Approximate values from a learned model for materials that may not exist (not calculations).

## orthorhombic MgB7 (Imma, No. 74), interstitial lithium
an ML model of the study of a defect (r2SCAN, against HSE06's band edges) results
remark: further charges may be stable
defect formation enthalpy at mid-gap E_F under the growth conditions most favourable to the defect: 0.65 eV

## triclinic Ca5V3O13 (P1, No. 1), vanadium-site vacancy, in the growth that favours it most
ML-r2SCAN with HSE06 band edges results
remark: further charges may be stable
ΔH_f (E_F = E_VBM + E_g/2): 4.83 eV

## monoclinic RbAg3S2 (C2/m, No. 12), fluorine dopant on a sulfur site, in the growth that favours it most
ML-r2SCAN with HSE06 band edges results
remark: further charges may be stable
ΔH_f (E_F = E_VBM + E_g/2): 1.27 eV

## tetragonal LiBe2AlS4 (I-42m, No. 121), sulfur interstitial, in the growth that favours it most
ML-r2SCAN with HSE06 band edges results
remark: further charges may be stable
ΔH_f (E_F = E_VBM + E_g/2): 2.28 eV

## stannite Ag2ZnSnS4, antimony dopant on a tin site, in the growth that favours it most
ML-r2SCAN with HSE06 band edges results
remark: further charges may be stable
ΔH_f (E_F = E_VBM + E_g/2): 0.74 eV

## rhombohedral ordered In1.5Ga0.5O3 (R-3, No. 148), copper dopant on an indium site, in the growth that favours it most
ML-r2SCAN with HSE06 band edges results
remark: further charges may be stable
ΔH_f (E_F = E_VBM + E_g/2): 1.55 eV

## tetragonal ordered Ba0.875Sr0.125TiO3 (I4mm, No. 107), aluminum dopant on a titanium site
an ML model of the study of a defect (r2SCAN, against HSE06's band edges, with one trapped carrier's self-interaction removed) results
remark: further charges may be stable
defect formation enthalpy at mid-gap E_F under the growth conditions most favourable to the defect: 0.13 eV

## BeSiAsP (I212121), S on P's site, in the growth that favours it most
ML-r2SCAN with HSE06 band edges results
remark: further charges may be stable
ΔH_f (E_F = E_VBM + E_g/2): 0.98 eV